Estimates, from a fitted model

It is known that the rubidium cesium iron antimonide Rb₀.₉₂Cs₀.₀₈Fe₁.₀₅Sb (No. 216) has an ML-estimated lattice constant of 5.74 angstroms.

It is known that AsRb₃S₄ (No. 114) has an ML-estimated lattice constant of 8.7 angstroms.

It is known that the Re-W compound Re₀.₇W₀.₃ (No. 194) has an ML-estimated lattice constant of 3.69 angstroms.

It is known that CaPd2Pb (Fm-3m) has an ML-estimated lattice constant of 6.9 angstroms.